| crystal | space group | system | functional | remark | result |
|---|---|---|---|---|---|
| non-crystalline silicon magnesium strontium lanthanum oxide (Mg/(Si+Mg+Sr+La) = 0.33, Sr/(Si+Mg+Sr+La) = 0.16, La/(Si+Mg+Sr+La) = 0.1) | - | - | ML-HSE | a learned potential made the glass | predicted gap with tail states 5.44 eV |
| junction between InxAl1−xN (x = 0.25) and AlxGa1−xN (x = 0.6875) on a (10−10) AlN substrate | - | - | ML-HSE06 + SOC | this method failed a lab check | valence band offset (In0.25Al0.75N relative to Al0.6875Ga0.3125N) 0.39 eV |
| solid solution of calcium in cobalt at a temperature of 400 K | - | - | ML-r²SCAN | - | ΔG_seg at grain boundaries -1.51 eV |
| GeSnSe3 | C2, no. 5 | temperature: 300 | ML-r2SCAN+rVV10 | - | κL (avg., isotopically pure, 300 K, r2SCAN-BTE) 0.68 W m⁻¹ K⁻¹ |
| RbSb2 | C2/m | V on Sb's site | ML-r2SCAN+rVV10 with HSE06 band edges | further charges may be stable | acceptor ionization energy (0/-1) 0.59 eV |
| Ti10N13(40-3) | C2/m, no. 12 | - | ML-r²SCAN | - | workfunction 4.31 eV |
| Ta2NbS6 | P-31m, no. 162 | - | ML-r²SCAN | - | modulus of rigidity 26.0 GPa |
| Ni2In3(10-10) [P-3m1] with a Zr2InN(0001) [P6_3/mmc] overlayer | - | - | ML-r2SCAN+rVV10 | this method failed a lab check | work of separation 3.56 J/m2 |
| Mg4BeS5 | I-4m2, no. 119 | H_S, at the allowed chemical potentials that minimize its formation energy | ML-r2SCAN with HSE06 band edges | further charges may be stable | formation energy for EF in the middle of the band gap 1.52 eV |
| monolayer MoSSe (Se side down) on Pb(110) | - | - | ML-r2SCAN+rVV10 | - | unrelaxed interfacial cleavage energy 0.42 J/m2 |
| CdZnSe2 | Pmc21 | (010) surface, from the bulk band edges | ML-r2SCAN+rVV10 | - | ionization energy 5.93 eV |
| Al2Zn3InAg3Te6Se3 | P-1, no. 2 | - | ML-r2SCAN+rVV10 | - | formation energy per atom -0.49 eV atom⁻¹ |